Surrogate-model predictions

Calculations on TiGe<sub>2</sub>(010)/InP(110) with ML-r2SCAN+rVV10 (remark: this method failed a lab check: work of separation) yield an interface separation energy of 1.19 J m-2.
Calculations on P63/mmc Nb2GaC(0001) on P63/mmc Zr2N2S(0001) with ML-r2SCAN+rVV10 (remark: this method failed a lab check: work of separation) yield an interface separation energy of 3.63 J m-2.
With ML-r2SCAN+rVV10, we obtain for Ba<sub>3</sub>SiO<sub>5</sub>(110)/GdTaO<sub>4</sub>(001) an interface separation energy of 1.86 J m-2.
Calculations on Ti<sub>2</sub>O(01-11)/tetragonal MoO<sub>2</sub>(101) with ML-r2SCAN+rVV10 yield an interface separation energy of 3.24 J m-2.
With ML-r2SCAN+rVV10, we obtain for Fm-3m Co2MnSi(110) on Fm-3m K2SnCl6(110) (remark: this method failed a lab check: work of separation) an interface separation energy of 1.09 J m-2.
With ML-r2SCAN+rVV10, we obtain for CuAu<sub>3</sub>(110)/Sr<sub>2</sub>Ta<sub>2</sub>O<sub>7</sub>(010) (remark: this method failed a lab check: work of separation) an interface separation energy of 1.02 J m-2.
Calculations on Bi(01-12)/MgCN<sub>2</sub>(01-12) with ML-r2SCAN+rVV10 (remark: this method failed a lab check: work of separation) yield an interface separation energy of 0.26 J m-2.
Calculations on the interface between V(110) and TaN-terminated ε-TaN-type TaN(0001) with ML-r2SCAN+rVV10 (remark: this method has passed no lab check, and failed one on pairs that react) yield a work of interfacial separation per unit area of 4.77 J m-2.
With ML-r2SCAN+rVV10, we obtain for BiTaO<sub>4</sub>(100)/KAlF<sub>4</sub>(102) an interface separation energy of 0.64 J m-2.
Calculations on LaZn<sub>5</sub>(11-21)/Ba<sub>2</sub>NF(01-12) with ML-r2SCAN+rVV10 (remark: this method failed a lab check: work of separation) yield an interface separation energy of 0.67 J m-2.
With ML-r2SCAN+rVV10, we obtain for CoSi(110)/Sm(0001) an interface separation energy of 3.23 J m-2.
Calculations on FeCo(110)/hexagonal CdS(11-20) with ML-r2SCAN+rVV10 (remark: this method failed a lab check: work of separation) yield an interface separation energy of 1.68 J m-2.
With ML-r2SCAN+rVV10, we obtain for triclinic HfZrO<sub>4</sub>(001) [baddeleyite (001)]/AlInN<sub>2</sub>(010) [wurtzite (10-10)] an interface separation energy of 1.72 J m-2.
Calculations on C2/m Lu2Si2O7(010) on Fm-3m PbS(100) with ML-r2SCAN+rVV10 yield an interface separation energy of 1.08 J m-2.
With ML-r2SCAN+rVV10, we obtain for Co<sub>2</sub>MnSi(110)/SrHg(110) an interface separation energy of 2.21 J m-2.
Calculations on Pmmn Cu3Al(001) on P6/mmm CoSn(10-10) with ML-r2SCAN+rVV10 yield an interface separation energy of 3.38 J m-2.
With ML-r2SCAN+rVV10, we obtain for PtCoO<sub>2</sub>(0001)/Rb<sub>2</sub>Se(110) (remark: this method failed a lab check: work of separation) an interface separation energy of 1.72 J m-2.
With ML-r2SCAN+rVV10, we obtain for V<sub>3</sub>Ge(111)/PtAl(111) an interface separation energy of 4.81 J m-2.
With ML-r2SCAN+rVV10, we obtain for In<sub>2</sub>Si<sub>2</sub>O<sub>7</sub>(110)/hexagonal BN(0001) an interface separation energy of 0.37 J m-2.
With ML-r2SCAN+rVV10, we obtain for the interface between Zr(0001) and Li<sub>3</sub>PO<sub>4</sub>(110) (remark: this method failed a lab check: a work of adhesion's change between two substrates) a work of interfacial separation per unit area of 0.92 J m-2.
With ML-r2SCAN+rVV10, we obtain for LaMg<sub>3</sub>(100)/Gd<sub>3</sub>NbO<sub>7</sub>(010) (remark: this method failed a lab check: work of separation) an interface separation energy of 1.46 J m-2.
With ML-r2SCAN+rVV10, we obtain for SrMnO<sub>3</sub>(110)/Gd<sub>3</sub>NbO<sub>7</sub>(100) an interface separation energy of 1.94 J m-2.
With ML-r2SCAN+rVV10, we obtain for CoSn(0001)/MoSe<sub>2</sub>(0001) (remark: this method failed a lab check: work of separation) an interface separation energy of 0.78 J m-2.
With ML-r2SCAN+rVV10, we obtain for FePt(001)/Mo<sub>5</sub>Si<sub>3</sub>(100) an interface separation energy of 5.12 J m-2.